Surrogate-model predictions for real and hypothetical materials (not simulated directly)

[ML-r2SCAN+U] KUSi2O7 in P4/mbm, no. 127: zero point energy = 80 meV/atom
[ML-r2SCAN+U] ScCr3(BO3)4 in R32, no. 155: zero point energy = 105 meV/atom
[ML-DFT-r2SCAN] Cs2Sc6Nb2O15 in P61, no. 169: zero point energy = 64 meV/atom
[ML-r2SCAN+rVV10] CdAlAsS in R3m: zero point energy = 39 meV/atom
[ML-r2SCAN+U] Nd3CoO6 in Pmm2, no. 25: zero point energy = 56 meV/atom
[ML-r2SCAN+rVV10] Pb5O6 in P21/c, no. 14: zero point energy = 43 meV/atom
[ML-r2SCAN+rVV10] Nd6Sc3Sb2Te7 in P3m1: zero point energy = 21 meV/atom
[ML-r2SCAN+U] LuTi2O5 in Cc, no. 9: zero point energy = 67 meV/atom
[ML-DFT-r2SCAN] Ca2Cu2O3 in C2/m, no. 12: zero point energy = 53 meV/atom
[ML-r2SCAN+rVV10] BiMgS2 in R-3m, no. 166: zero point energy = 32 meV/atom
[ML-r2SCAN+U] Cs2Ni3(PO4)2(OH)2 in C2/m: zero point energy = 103 meV/atom
[ML-r2SCAN+rVV10] Hg2ZnTe2S in Cmc21, no. 36: zero point energy = 22 meV/atom
[ML-r2SCAN+rVV10] K2NaCaMg2Sb3 in P321, no. 150: zero point energy = 25 meV/atom
[ML-r2SCAN+U] SrCa3Ni2B4O12 in P1: zero point energy = 90 meV/atom
[ML-r2SCAN+U] NiTi(AsO3)2 in C2, no. 5: zero point energy = 67 meV/atom
[ML-DFT-r2SCAN] HgTlO2 in Pna21, no. 33: zero point energy = 41 meV/atom